Estimates for ideal, clean interfaces

- TiRe(100)/Fe2B(001): surrogate r²SCAN+rVV10 work of separation 5.1 J/m²